Neural-network predictions for possibly hypothetical materials (not first-principles results)

## Ti-Ni-Al amorphous alloy (25 at.% Ni and 18 at.% Al, balance Ti)
ML-r2SCAN results
remark: a learned potential made the glass; the modulus is about 15% above a fully relaxed glass's
Young's modulus: 112 GPa

## amorphous Si6S59Te35
ML-r²SCAN+rVV10 results
remark: a learned potential made the glass
Young's modulus: 14.9 GPa

## Ni-Ti-Sc-Hf amorphous alloy (24 at.% Ti, 11 at.% Sc and 8 at.% Hf, balance Ni)
ML-r2SCAN results
remark: a learned potential made the glass; the modulus is about 15% above a fully relaxed glass's
Young's modulus: 102 GPa

## amorphous silicon phosphorus germanium oxide (Si0.8P0.14Ge0.06O2.07)
ML-r²SCAN+rVV10 results
remark: a learned potential made the glass
Young's modulus: 62 GPa

## Ni-B-Zr amorphous alloy (37 at.% B and 22 at.% Zr, balance Ni)
ML-r2SCAN results
remark: a learned potential made the glass; the modulus is about 15% above a fully relaxed glass's
Young's modulus: 172 GPa

## GeO2-In2O3-WO3 glass (26 mol% WO3 and 18.3 mol% In2O3, balance GeO2)
ML-r²SCAN+rVV10 results
remark: a learned potential made the glass
Young's modulus: 60 GPa

## amorphous Ta44Sc24Bi17Hf15 oxide
ML-r²SCAN+rVV10 results
remark: a learned potential made the glass
Young's modulus: 100 GPa

## a-NbPON (19 at.% Nb, 12.1 at.% P, 51 at.% O and 17.9 at.% N)
ML-r²SCAN+rVV10 results
remark: a learned potential made the glass
Young's modulus: 90 GPa

## a-B-H-Si-O (11 at.% H, 8 at.% Si and 4 at.% O, balance B, ρ = 2.341 g/cm³)
ML-r²SCAN+rVV10 results
remark: a learned potential made the glass
Young's modulus: 266 GPa

## a-HfTiON (20 at.% Hf, 15.7 at.% Ti, 50.2 at.% O and 14.1 at.% N)
ML-r²SCAN+rVV10 results
remark: a learned potential made the glass
Young's modulus: 153 GPa

## amorphous Co92Sr8 oxide
ML-r²SCAN+rVV10 results
remark: a learned potential made the glass
Young's modulus: 99 GPa

## amorphous Al48Hf37La15 oxide
ML-r²SCAN+rVV10 results
remark: a learned potential made the glass
Young's modulus: 131 GPa